Machine-learning estimates, not calculations

We ran ML-estimated HSE06 on the Li_Hf-Si_Hf pair in ferroelectric orthorhombic HfO2 (remark: shallow levels aren't counted) and found that its (0/-1) level measured from the valence band maximum is 1.21 eV.
We ran ML-HSE06 on the first-neighbour pair formed by B at a site normally held by C and Mg substituting for Si in 4H-SiC (remark: shallow levels aren't counted) and found that its +1/0 charge-state transition energy above the VBM is 0.43 eV.